ML-r²SCAN+rVV10 with HSE06 band edges predicts that Fm-3m Al(110) on P-3m1 Ge2Sb2Te5(0001) (remark: this method failed a lab check) has an electron barrier of -0.05 eV.
ML-r²SCAN+rVV10 with HSE06 band edges gives P6/mmm TaB2(10-11) on Fm-3m BaF2(111) (remark: this method failed a lab check) an electron barrier of 2.78 eV.
ML-r²SCAN+rVV10 with HSE06 band edges gives a film of Mo₃Al₂C(110) on BaMg₂P₂(101̄1) (remark: this method failed a lab check) an electron barrier of 0.30 eV.
ML-r²SCAN+rVV10 with HSE06 band edges gives P42/mnm IrO2(100) on P212121 ZnO2H2(001) (remark: this method failed a lab check) an electron barrier of 2.10 eV.